Estimated by a model fitted to DFT

A Mo-for-In substitution adjacent to Ni in an interstitial position in bixbyite In2O3 was studied in ML-predicted DFT-HSE06 (remark: shallow levels aren't counted), where its transition level below conduction band (+4/+3) equals 1.53 eV.